Q: What does ML-r2SCAN+rVV10 give for Fm-3m LaMg3(111) on P63/mmc WS2(0001), fit 2 (remark: this method failed a lab check)?
A: The work of separation (WoS) is 0.9 J/m^2.

Q: What does ML-r2SCAN+rVV10 give for the BaO(100)/HfS3(001) interface (remark: this method failed a lab check)?
A: The work of separation (WoS) is 0.4 J/m^2.

Task: estimate the ML-r2SCAN+rVV10 result for P4/nmm BaHfN2(001) on Fm-3m K2PtCl6(110) (remark: this method failed a lab check).
Answer: work of separation (WoS) 0.7 J/m^2

Task: estimate the ML-r2SCAN+rVV10 result for the TiAl(101)/CaAgP(10-10) interface (remark: this method failed a lab check).
Answer: work of separation (WoS) 2.5 J/m^2

Q: What does ML-r2SCAN+rVV10 give for the Rh(100)/ZrGe(010) interface (remark: this method failed a lab check)?
A: The work of separation (WoS) is 4.5 J/m^2.

Task: estimate the ML-r2SCAN+rVV10 result for the AlGaAs2(100) [zincblende (110)]/MnPt(110) interface (remark: this method failed a lab check).
Answer: work of separation (WoS) 2.3 J/m^2

Q: What does ML-r2SCAN+rVV10 give for the NbSe3(001)/BaSnO3(100) interface (remark: this method failed a lab check)?
A: The work of separation (WoS) is 0.6 J/m^2.

Q: What does ML-r2SCAN+rVV10 give for the AlSb(110)/Ge2Sb2Te5(0001) interface (remark: this method failed a lab check)?
A: The work of separation (WoS) is 0.3 J/m^2.

Q: What does ML-r2SCAN+rVV10 give for Cmcm Ta3N5(110) on Im-3m Nb(110) (remark: this method failed a lab check)?
A: The work of separation (WoS) is 3.3 J/m^2.

Task: estimate the ML-r2SCAN+rVV10 result for the Si3Ge(112) [diamond structure (110)]/ScNbO4(010) interface (remark: this method failed a lab check).
Answer: work of separation (WoS) 1.2 J/m^2

Task: estimate the ML-r2SCAN+rVV10 result for Cmcm LaRh(001) on P63/mmc AgAlO2(10-10) (remark: this method failed a lab check).
Answer: work of separation (WoS) 1.8 J/m^2

Q: What does ML-r2SCAN+rVV10 give for the Pd7Se4(010)/GeS(100) interface (remark: this method failed a lab check)?
A: The work of separation (WoS) is 1.1 J/m^2.

Task: estimate the ML-r2SCAN+rVV10 result for I4/mcm TiSb2(110) on Pbcn CaNb2O6(100) (remark: this method failed a lab check).
Answer: work of separation (WoS) 0.8 J/m^2

Task: estimate the ML-r2SCAN+rVV10 result for the ZnSnP2(110)/Ga2Te5(100) interface (remark: this method failed a lab check).
Answer: work of separation (WoS) 0.5 J/m^2

Q: What does ML-r2SCAN+rVV10 give for Pnma PbCl2(001) on Pmn21 Cu2HgSiSe4(010) (remark: this method failed a lab check)?
A: The work of separation (WoS) is 0.3 J/m^2.

Task: estimate the ML-r2SCAN+rVV10 result for I4/mmm MoSi2(001) on Fm-3m TbTe(100) (remark: this method failed a lab check).
Answer: work of separation (WoS) 1.8 J/m^2